Surrogate-model predictions

cubic C(111)/cubic PbS(100) by estimated r2SCAN+rVV10 => work of separation (WoS) 2 J m⁻²